Machine-learning estimates, not calculations

surrogate r2SCAN+rVV10 predicts that Nb$_2$AlC (0001) deposited on AuSn (10$\bar{1}$0) has a work of separation of 3.06 J/m². surrogate r2SCAN+rVV10 gives Pm-3m TbHg(100) on P213 PtAl(100) a work of separation of 3.04 J/m². surrogate r2SCAN+rVV10 predicts that ScPdSb (100) deposited on Ba$_2$PdF$_6$ (100) has a work of separation of 1.65 J/m². surrogate r2SCAN+rVV10 gives Cmcm YGe3(010) on P63/mmc Pt2Si3(10-10) a work of separation of 2.52 J/m². surrogate r2SCAN+rVV10 gives Pa-3 CuS2(100) on Fm-3m LaS(100) a work of separation of 2.18 J/m². surrogate r2SCAN+rVV10 predicts that TaNi$_2$ (001) deposited on WN (10$\bar{1}$0) has a work of separation of 3.12 J/m². surrogate r2SCAN+rVV10 gives LaS (100) deposited on LaTe (100) a work of separation of 0.73 J/m². surrogate r2SCAN+rVV10 predicts that La$_2$Hf$_2$O$_7$ (110) deposited on Rb$_3$AuO (110) has a work of separation of 0.9 J/m². surrogate r2SCAN+rVV10 gives ScNi$_2$ (110) deposited on fcc Co (110) a work of separation of 4.97 J/m². surrogate r2SCAN+rVV10 predicts that InGaAs$_2$ (100) [zincblende (110)] deposited on cubic CdSe (100) has a work of separation of 0.88 J/m². surrogate r2SCAN+rVV10 predicts that VNi$_3$ (101) deposited on Pt (111) has a work of separation of 5.44 J/m². surrogate r2SCAN+rVV10 gives LaPd$_3$ (111) deposited on K$_2$O (111) (remark: this method failed a lab check: work of separation) a work of separation of 0.94 J/m².